Properties predicted by machine learning for materials that may not exist:

ML-DFT (r2SCAN) gives rhombohedral Ni₂Eu(CO₃)₂ [R3̄m] a conduction-band effective mass of 2.30 m_e.
ML-hybrid DFT (HSE06) predicts that the (101̄7) face of rhombohedral CrBr₃ (chromic bromide) [R3̄] (from the bulk band edges) has an ionization energy of 7.67 eV.
ML-DFT (r2SCAN) predicts that the (0001) face of hexagonal ScMoO₂ (scandium molybdenum oxide) [P6₃/mmc] has a surface energy γ of 1.45 J/m².
an ML model of a dielectric-dependent hybrid with spin–orbit coupling gives the junction between LaInO₃ and PbZr₀.₇₅Sn₀.₂₅O₃ grown on NdGaO₃(001) (remark: this method failed a lab check) a band offset CBM(PbZr₀.₇₅Sn₀.₂₅O₃) − CBM(LaInO₃) of -1.39 eV.